# Neural-network predictions for materials that may not exist

compound  space group  method  predicted band gap [eV]
SnAg<sub>2</sub>Rb<sub>2</sub>Te<sub>4</sub>  Fmm2, #42  ML-HSE06  1.14
La12Bi3NbO28  C2/m  ML-HSE06  3.12
AlBa<sub>2</sub>SbTe<sub>2</sub>  Pnma, #62  ML-HSE06  1.21
Mg2CuH6  Fm-3m  ML-HSE06  0.00